{"formula": "monolayer GeS on NbC(100)", "xc": "ML-r2SCAN+rVV10 with HSE06 band edges", "remark": "this method failed a lab check", "electron injection barrier [eV]": 0.56}
{"formula": "Zr7Lu8N6 (01-18) surface", "sg": "R-3m", "xc": "ML-r2SCAN", "surface energy per unit area [J/m^2]": 1.54}
{"formula": "amorphous Si23.9La6Al5.3O64.8", "xc": "ML-r2SCAN+rVV10", "remark": "a learned potential made the glass", "Young's modulus (Y) [GPa]": 71}
{"formula": "Zr", "sg": "P63/mmc", "case": "dilute limit of Sn doping", "xc": "ML-r2SCAN", "enthalpy of dissolution of the solute from its elemental form [eV]": -1.29}
{"formula": "amorphous Fe51Hf32Y17", "xc": "ML-r2SCAN", "remark": "a learned potential made the glass", "mass density [g/cc]": 9.33}
{"formula": "AlMn2AgTe4", "sg": "I-42m", "case": "neutral point defect v_Te, Te-rich growth conditions", "xc": "ML-r2SCAN+rVV10", "E_f [eV]": 3.18}
{"formula": "SrBaSiS4", "sg": "R-3m", "xc": "ML-HSE06", "predicted energy gap [eV]": 3.64}
{"formula": "TeTiO4", "sg": "C2/m", "case": "(001) surface", "xc": "ML-r2SCAN", "ionisation energy [eV]": 6.24}
{"formula": "MgSr2TeO6", "sg": "Fm-3m", "xc": "ML-HSE06 with spin-orbit coupling where it matters, over all directions", "CBM effective mass [m₀]": 0.40}
{"formula": "Li2SiTe4 (11-2) surface", "sg": "P21/c", "xc": "ML-r2SCAN+rVV10", "ionisation energy [eV]": 5.20}
{"formula": "ordered Zn0.5Mg0.5S", "sg": "I-42d", "xc": "ML-r2SCAN+U", "K0 [GPa]": 68}
{"formula": "InAs", "sg": "P63mc", "case": "point defect H_i", "xc": "an ML model of the study of a defect (r2SCAN, against HSE06's band edges)", "remark": "further charges may be stable", "defect formation energy (DFE) with EF at the center of the band gap, under defect-favoring growth conditions [eV]": 1.51}